Calculated results with some random noise added

* monoclinic HfO2 [P21/c], Ca_Hf-La_Hf complex: approximate HSE06 (remark: the host may rearrange around Ca_Hf–La_Hf(-1)) position of the -1/-3 level above the VBM 1.96 eV
* sapphire (Al2O3), Ti at a site normally held by Al adjacent to a single Si atom replacing Al: approximate HSE06 (remark: some electrons of Si_Al(-2) may be the host's own) pair binding energy at total charge -3 -0.1 eV